# ML estimates for possibly hypothetical materials (not calculations)

Task: estimate the ML-r2SCAN+rVV10 result for a film of NbP(001) (I41md) on TiSi2(010) (Fddd) (remark: this method failed a lab check).
Answer: separation work 3.92 J m⁻²